Machine-learning estimates, not calculations

Task: estimate the surrogate HSE06 result for a defect pair of a selenium substitutional and an interstitial sodium atom (Se_Si–Na_i) in silicon (Si).
Answer: association energy (isolated defects minus complex) for n-type limit, EF = Ec 0.57 eV

Q: What does estimated HSE06 give for a defect pair of a zirconium atom occupying a scandium lattice site and an interstitial nitrogen atom (Zr_Sc–N_i) in bixbyite scandium oxide?
A: The association energy (isolated defects minus complex) for neutral defects is 3.17 eV.

Q: What does ML-predicted HSE06 give for a defect pair of a gallium atom occupying a phosphorus lattice site and a vacant indium site (Ga_P–Va_In) in indium phosphide (InP) (remark: shallow levels aren't counted)?
A: The (+2/+3) charge transition level above the VBM is 0.07 eV.

Q: What does surrogate HSE06 give for a defect pair of a carbon atom occupying an oxygen lattice site and a hafnium atom occupying an yttrium lattice site (C_O–Hf_Y) in bixbyite yttrium oxide (remark: shallow levels aren't counted)?
A: The (+3/+5) charge transition level below the CBM is 3.29 eV.

Q: What does ML-estimated r²SCAN give for diffusion of the N_S-Va_S complex in zinc-blende ZnS (charge state -1)?
A: The migration barrier is 2.63 eV.

Task: estimate the ML-predicted HSE06 result for a defect pair of a vacant carbon site and an interstitial iron atom (Va_C–Fe_i) in 4H-silicon carbide.
Answer: association energy (isolated defects minus complex) for p-type limit, EF = Ev -0.17 eV

Task: estimate the ML-HSE06 result for a defect pair of a nitrogen atom occupying an oxygen lattice site and a rhenium atom occupying a hafnium lattice site (N_O–Re_Hf) in m-hafnium oxide.
Answer: association energy (isolated defects minus complex) for neutral defects 2.88 eV

Q: What does ML-estimated HSE06 give for a defect pair of a carbon atom occupying an oxygen lattice site and a manganese atom occupying a germanium lattice site (C_O–Mn_Ge) in alpha-quartz germanium dioxide?
A: The association energy (isolated defects minus complex) for (C_O-Mn_Ge) (q = +2) formed from C_O (q = +2) + Mn_Ge (q = 0) is 1.61 eV.